Estimates, from a fitted model

One useful number: Co0.05Ni0.95SbS (P2_13, cubic) has an ML-estimated Debye temperature of 333 K.
The room-temperature ML-estimated Debye θ for Au2Pb0.9034Mg0.0476 is approximately 124 K.
Assume the ML-estimated θ_D of TlCr3O6 is 484 kelvin.
AgZn2 is associated with an ML-estimated Debye temperature of 331 K.
The accepted ML-estimated Debye characteristic temperature of BaSi3 is 361 kelvin.
Importantly, the ML-estimated Debye characteristic temperature of SrAl0.93Ga0.07Ge is 248 K.
Ca0.71Sr0.29Pd3P — ML-estimated characteristic Debye temperature: 220 kelvin